Surrogate-model predictions

According to surrogate hybrid DFT (HSE06), the silicon–arsenic complex (SiN–AsN) in wurtzite AlN (remark: shallow levels aren't counted) has a transition level above valence band (+2/+1) of 1.58 eV.
According to ML-predicted hybrid DFT (HSE06), the chromium–cobalt complex (Cr_i–Co_i) in C in Fd-3m, cubic (remark: shallow levels aren't counted) has a transition level above valence band (+1/0) of 3.54 eV.